A fitted model's guesses for possibly hypothetical materials (not first-principles results):

At the ML-r²SCAN+U and HSE06 level, trigonal Mn$_4$Ta$_2$O$_9$ in P$\bar{3}$c1 shows an electronic permittivity of 4.25.